Every entry in this file is a machine-learned estimate of what the listed functional would return, not a calculated or measured result. Some random noise has been added.

For interstitial Ru next to interstitial W in HfSiO4 (I41/amd), we find the ML-estimated HSE06 binding energy (positive if they attract) (between neutral defects) to be 1.57 eV.
The short answer is that the ML-estimated r2SCAN work of adhesion (energy per area to part the interface into relaxed surfaces, leaving the impurity where the energy is lower) for the In(101)-on-B-terminated VB$_2$(0001) interface carrying 4.3e14 atoms/cm² of Cl (remark: not checked against measurements) is 0.9 J m-2.
Applied to Ni(111) deposited over 3.1e14 N atoms per square centimetre on corundum-structured Ga$_2$O$_3$(0001) (remark: not checked against measurements), ML-estimated r2SCAN gives the separation energy per unit area (after relaxation, impurity kept on the side that minimizes the energy) as 0.7 J m-2.
The interfacial segregation energy (energy at the preferred interface site, taking the semiconductor interior as zero) that ML-estimated r2SCAN assigns to an extra Sc atom between lattice sites placed at the Er-on-Si(100) interface (remark: an idealized interface) is about -1.4 eV.
If you need the binding energy E_b (energy cost of separating the pair) for neutral defects for a substitutional La impurity at the In site paired with a Ti interstitial in cubic indium sesquioxide, ML-estimated HSE06 gives 0.4 eV.
With ML-estimated r2SCAN, the interface segregation energy (referenced to the dopant inside the semiconductor, negative if the best interface site attracts it) for an extra Cr atom between lattice sites located at the Si(100)/amorphous Ga$_{0.9}$Al$_{0.1}$O$_{1.5}$ boundary (remark: an idealized interface; a learned potential made the glass) is -0.2 eV.
For a system consisting of the (Feᵢ–Se_{O}) defect complex in anatase (TiO₂), the ML-estimated HSE06 binding energy Eb for neutral defects (energy released on pairing) is 0.4 eV.
For substitutional Sb sitting between the ScRh (relaxed from COD 2310892) film and the SiGe(110) surface (remark: an idealized interface), ML-estimated r2SCAN gives the segregation energy (best interface site versus semiconductor bulk, negative values favour pile-up) as -1.2 eV.
The predicted binding energy Eb for neutral defects (positive means attraction) for the complex formed by an Ag interstitial defect and W at the Si position in zinc-blende GeSi (an ordered alloy), using ML-estimated HSE06, is 1.7 eV.
[ML-estimated HSE06] The pair binding energy (neutral pair from neutral constituents, isolated defects minus complex) for the chromium–palladium complex (Cr_{Ge}–Pd_{i}) in zinc blende Si0.5Ge0.5 (ordered mixed crystal) is about 1.56 eV.
If ML-estimated r2SCAN+rVV10 is used for the Au(001)-on-MoB$_2$(10-14) interface carrying S at 8.6 atoms per nm² (remark: this method has passed no lab check, and failed one on pairs that react), the resulting work of separation (relaxed, with the impurity staying on whichever surface gives the lower energy) is 0.5 J m-2.
In ML-estimated HSE06, the binding energy Eb (isolated defects minus complex) for neutral pair from neutral constituents associated with the complex formed by an interstitial chromium atom and a tungsten-for-beryllium substitution in wurtzite BeO (#186) is about 1.50 eV.
Property: Eb (isolated defects minus complex) for neutral pair from neutral constituents; system: the hydrogen–silicon complex (Hᵢ–Si_{S}) in 2H-MoS₂; ML-estimated HSE06 value: 2.2 eV.
If you need the attachment energy (one extra neutral interstitial joining a neutral cluster, positive if bound) for interstitial Li bound to a vacancy whose nearest neighbours include three Se in Ge, ML-estimated HSE06 gives about 1.46 eV.
